# Predictions of a model fitted to DFT for real and hypothetical materials (not simulated directly)

With ML-r2SCAN, we obtain for Mn3Zn4Pd2 in I4/mcm, tetragonal an ε2 at 2 eV excluding the intraband (Drude) term of 16.9.
With ML-r2SCAN, we obtain for Sc6CoInSb in P-6 an ε2 at 2 eV excluding the intraband (Drude) term of 15.3.
Calculations on VIn3Co4 in I4/mmm, tetragonal with ML-r2SCAN yield an ε2 at 2 eV excluding the intraband (Drude) term of 27.5.
Calculations on Nb4W3Rh in Pmmm with ML-r2SCAN yield an ε2 at 2 eV excluding the intraband (Drude) term of 29.6.
Calculations on Pd6Zn2La in F222, orthorhombic with ML-r2SCAN yield an ε2 at 2 eV excluding the intraband (Drude) term of 19.0.
Calculations on CaMgZn in Amm2, orthorhombic with ML-r2SCAN yield an ε2 at 2 eV excluding the intraband (Drude) term of 8.9.
With ML-r2SCAN, we obtain for ZrMoCrRh in P4mm, tetragonal an ε2 at 2 eV excluding the intraband (Drude) term of 31.3.
Calculations on ScZrPd2 in Fm-3m, cubic with ML-r2SCAN yield an ε2 at 2 eV excluding the intraband (Drude) term of 6.34.